Estimated by a model fitted to DFT

HfRu(110)/Ag₂F(011̄1) stack by ML-predicted r2SCAN+rVV10 -> separation work 2.74 J m-2
Cu(100)/Au₂O₃(010) stack by ML-predicted r2SCAN+rVV10 (remark: this method failed a lab check: work of separation) -> separation work 3.05 J m-2
Im-3m Nb(100) on Ibam Ba2ZnAs2(010) by ML-predicted r2SCAN+rVV10 (remark: this method failed a lab check: work of separation) -> separation work 1.95 J m-2
GaAs(111)A/SnSe₂(0001) stack by ML-predicted r2SCAN+rVV10 -> separation work 0.47 J m-2
BaAg₂(011)/CuInSe₂(110) stack by ML-predicted r2SCAN+rVV10 (remark: this method failed a lab check: work of separation) -> separation work 1.16 J m-2
Cmcm NiB(110) on P63/mmc AuSn(0001) by ML-predicted r2SCAN+rVV10 -> separation work 2.63 J m-2
RbSmS₂(0001)/Sb₂TeSe₂(0001) stack by ML-predicted r2SCAN+rVV10 -> separation work 0.27 J m-2
Fd-3m MgAl2O4(100) on F-43m GaAs(100) by ML-predicted r2SCAN+rVV10 -> separation work 2.2 J m-2
Ta₂N(0001)/PrHg(111) stack by ML-predicted r2SCAN+rVV10 -> separation work 3.01 J m-2
R-3m Sr2NI(11-20) on R-3m NaErS2(10-11) by ML-predicted r2SCAN+rVV10 -> separation work 0.92 J m-2
Nb₅Si₃(110)/LiB₃O₅(100) stack by ML-predicted r2SCAN+rVV10 (remark: this method failed a lab check: work of separation) -> separation work 1.23 J m-2
Cu₃Ge(001)/CoPt(001) stack by ML-predicted r2SCAN+rVV10 -> separation work 3.7 J m-2
P63mc CdS(0001)A on Fm-3m Li2S(111) by ML-predicted r2SCAN+rVV10 -> separation work 0.73 J m-2
TmTl(111)/V₂GaC(0001) stack by ML-predicted r2SCAN+rVV10 -> separation work 2.97 J m-2
NdPt₂(111)/CdTe(111)A stack by ML-predicted r2SCAN+rVV10 (remark: this method failed a lab check: work of separation) -> separation work 1.81 J m-2
Bi(0001) on top of anti-CdI2-structured Ta₂C(0001) by ML-predicted r2SCAN+rVV10 (remark: this method has passed no lab check, and failed one on pairs that react) -> ideal work of separation (W_sep) 1.96 J m-2
Fm-3m Co2FeSi(111) on P42/nmc Nb4O5(201) by ML-predicted r2SCAN+rVV10 -> separation work 2.72 J m-2
YSe(100)/Ta₂Si(101) stack by ML-predicted r2SCAN+rVV10 -> separation work 2.04 J m-2
Pm-3n V3Si(110) on Im-3m Mo(100) by ML-predicted r2SCAN+rVV10 -> separation work 6.17 J m-2
Fm-3m ScSb(100) on Fm-3m VN(100) by ML-predicted r2SCAN+rVV10 -> separation work 1.19 J m-2
TiH₂(112)/BaO(100) stack by ML-predicted r2SCAN+rVV10 (remark: this method failed a lab check: work of separation) -> separation work 1.44 J m-2
YPt₃(111)/Pd(100) stack by ML-predicted r2SCAN+rVV10 -> separation work 3.5 J m-2
I4/mcm Ni2B(211) on P63/mmc Ru(0001) by ML-predicted r2SCAN+rVV10 -> separation work 4.83 J m-2
TaON(111)/InTaO₄(111̄) stack by ML-predicted r2SCAN+rVV10 -> separation work 2.44 J m-2
Ta₂B(101)/TbMg(100) stack by ML-predicted r2SCAN+rVV10 -> separation work 3.3 J m-2
P63/mmc GaSe(0001) on I4/mmm Tb2O2Te(101) by ML-predicted r2SCAN+rVV10 -> separation work 0.4 J m-2
Pnma Pd3B(001) on Cmce CoGe2(201) by ML-predicted r2SCAN+rVV10 -> separation work 2.81 J m-2
Ca₂SnO₄(010)/tetragonal BaTiO₃(110) stack by ML-predicted r2SCAN+rVV10 -> separation work 1.86 J m-2
VB₂(101̄2)/CuAl₂(101) stack by ML-predicted r2SCAN+rVV10 -> separation work 3.2 J m-2
Nb₅Ge₃(211)/Ba₂OTe(001) stack by ML-predicted r2SCAN+rVV10 (remark: this method failed a lab check: work of separation) -> separation work 0.7 J m-2
Fm-3m PbSe(100) on Cmcm SnSe(010) by ML-predicted r2SCAN+rVV10 -> separation work 0.48 J m-2
Pmc21 AlGaN2(010) [wurtzite (10-10)] on P212121 ZnO2H2(001) by ML-predicted r2SCAN+rVV10 -> separation work 1.89 J m-2